# Surrogate-model predictions for known or invented materials (not first-principles results)

compound	symmetry	case	functional	remark	result
ordered CdTe0.75Se0.25	No. 160	interstitial H atom	ML-HSE06 hybrid DFT	further charges may be stable	transition level above valence band (+1/0) 1.18 eV
Hf10Ti9Nb2Pt2C20	No. 8	-	ML-r2SCAN meta-GGA	-	bulk modulus 238 GPa
AgAl3P2S2	No. 11	-	ML-r²SCAN+rVV10	-	shear modulus 28.6 GPa
VIr3/c-BN (110) interface	-	-	ML-r²SCAN with HSE06 band edges	this method failed a lab check	electron barrier 3.26 eV
R-3m NaInSe2(10-14) on F-43m BeTe(100)	-	-	ML-r²SCAN+rVV10 with HSE06 band edges	-	valence offset (film less substrate) -1.60 eV
DyInCu4 intermetallic	No. 216	-	ML-r2SCAN meta-GGA	-	bulk modulus 117 GPa
Ba3MnUS6 (barium manganese uranium sulfide)	No. 167	-	ML-r²SCAN+rVV10	-	mean electron effective mass 8.3 m_e
yttrium(III) nitrate (Y(NO3)3)	No. 146	-	ML-r2SCAN meta-GGA	-	bulk modulus 15.1 GPa
Hf2NiPt3Ga4	P-4m2	-	ML-r2SCAN meta-GGA	-	shear modulus 37.4 GPa
monolayer MoSSe (Se side down) on Ru(10-10)	-	-	ML-r²SCAN+rVV10	-	unrelaxed work of separation 1.50 J/m²
largely disordered Sc3Os on amorphous Al2O3	-	-	ML-r2SCAN meta-GGA	a learned potential made the glass	unrelaxed work of separation 4.46 J/m²
Y4GeSb2Te	No. 121	neutral Te vacancy, Te-rich	ML-r²SCAN+rVV10	-	formation energy 4.46 eV
a-Al2O3 covered by crystalline CuIr, with 2 interfacial O atoms per nm²	-	-	ML-r2SCAN meta-GGA	a learned potential made the glass	unrelaxed work of separation 1.51 J/m²
RbTh2P3	P-3m1	P vacancy, in the growth that favours it most	ML-r²SCAN+rVV10 with HSE06 band edges	further charges may be stable	formation energy with Fermi level in mid gap 0.09 eV
amorphous W33Se58S9	-	-	ML-r²SCAN+rVV10	a learned potential made the glass	density 7.24 g/cm³
Sc2IrO5	C2/c	interstitial H	ML-DD-RSH-CAM	further charges may be stable	transition level above valence band (+1/0) 2.15 eV
amorphous Nb-La-O (cation ratio Nb:La = 50:50)	-	-	ML-r²SCAN with HSE06's shift	a learned potential made the glass; this method failed a lab check	estimated Tauc gap 4.62 eV
Ca19Zn8C7 (calcium zinc carbide)	No. 155	neutral C vacancy, C-rich	ML-r2SCAN meta-GGA	-	formation energy 1.01 eV
Y3Bi on amorphous ZrO2	-	-	ML-r2SCAN meta-GGA	a learned potential made the glass	unrelaxed work of separation 3.75 J/m²
AlHf2O3	P63/mmc	(10-10) surface	ML-r2SCAN meta-GGA	-	surface energy 1.41 J/m2
SmIr2Sn2 intermetallic	No. 129	-	ML-r2SCAN meta-GGA	4f levels left out	estimated band gap 0.00 eV
BiCu2O2(TaO4)	No. 62	at 300 K	ML-r2SCAN meta-GGA	-	isotopically pure lattice thermal conductivity 3.12 W/(m K)
LaPtNbO6 (lanthanum platinum niobium oxide)	No. 33	(010) surface plane	an ML model of the study of adsorption in HSE06 (starting from r²SCAN's structures)	-	adsorption energy of NH3 by HSE06 -1.99 eV
I-42d ZnSnAs2(110) on I-42d ZnGeAs2(100)	-	-	ML-r²SCAN+rVV10 with HSE06 band edges	-	valence offset (film less substrate) -0.10 eV